Surrogate-model predictions

Within ML-predicted HSE06, Au on Si's site next to P on Si's site in 4H-SiC (space group P63mc) is found to have a binding energy (Au_Si′ + P_Si• -> (Au_Si-P_Si)×, energy cost of separating the pair) of 0.7 eV.
Within estimated HSE06, a niobium substitutional on aluminum complexed with copper at an interstitial site in theta-Al2O3 (remark: shallow levels aren't counted) is found to have a donor level (+/0) above Ev of 5.4 eV.
Within estimated HSE06, a chlorine substitutional on oxygen complexed with a phosphorus substitutional on germanium in α-quartz GeO2 (space group P3121) (remark: shallow levels aren't counted) is found to have a double donor level (2+/+) above Ev of 3.88 eV.
Ni on Zn's site next to interstitial Fe in wurtzite ZnO (space group P63mc) was studied in ML-HSE06, where its binding energy (Ni_Zn× + Fe_i• -> (Ni_Zn-Fe_i)•, energy cost of separating the pair) equals 0.27 eV.
Manganese interstitial migration in zircon-type HfSiO4 (q=0) was studied in surrogate r²SCAN, where its migration barrier equals 0.61 eV.
A barium substitutional on hafnium complexed with manganese at an interstitial site in monoclinic HfO2 (space group P21/c) was studied in surrogate HSE06 (remark: shallow levels aren't counted), where its donor level (+/0) above Ev equals 2.55 eV.
Within ML-predicted HSE06, interstitial C next to interstitial Ni in zinc-blende SiGe (space group F-43m) (an ordered alloy) is found to have a binding energy (neutral pair from neutral constituents, energy cost of separating the pair) of 0.79 eV.
An arsenic substitutional on oxygen complexed with a boron substitutional on zirconium in ordered Hf0.5Zr0.5O2 (space group Pc) (an ordered alloy) was studied in ML-predicted HSE06 (remark: shallow levels aren't counted), where its transition level (6+/4+) above Ev equals 1.16 eV.
Within ML-HSE06, tin on a lattice site complexed with potassium at an interstitial site in Si is found to have a binding energy (Fermi energy at the valence band edge, energy cost of separating the pair) of 0.1 eV.
Within surrogate HSE06, a calcium substitutional on silicon complexed with manganese at an interstitial site in β-Si3N4 (space group P63/m) is found to have a binding energy (Fermi energy at mid-gap, energy cost of separating the pair) of 2.01 eV.
Molybdenum interstitial migration in GaP (q=+1) was studied in ML-estimated r²SCAN, where its migration barrier equals 1.19 eV.
A niobium substitutional on indium complexed with a tungsten substitutional on indium in bixbyite In2O3 was studied in surrogate HSE06, where its binding energy (Nb_In•• + W_In••• + 2 e⁻ -> (Nb_In-W_In)•••, energy cost of separating the pair) equals -0.79 eV.
Ti on In's site next to interstitial N in zinc-blende InP (space group F-43m) was studied in surrogate HSE06, where its binding energy (Fermi energy at the valence band edge, energy cost of separating the pair) equals 0.07 eV.
Within surrogate r²SCAN, Ta migration by the interstitial mechanism in CdTe (space group F-43m) (zinc-blende, charge +2) is found to have a migration barrier of 0.98 eV.
A lutetium substitutional on calcium complexed with a zirconium substitutional on calcium in cubic CaF2 was studied in surrogate HSE06, where its binding energy (Lu_Ca× + Zr_Ca× -> (Lu_Ca-Zr_Ca)×, energy cost of separating the pair) equals 0.63 eV.
Within ML-HSE06, a copper substitutional on zinc complexed with a germanium substitutional on zinc in ZnSe (remark: shallow levels aren't counted) is found to have a transition level (+/-) below Ec of 0.64 eV.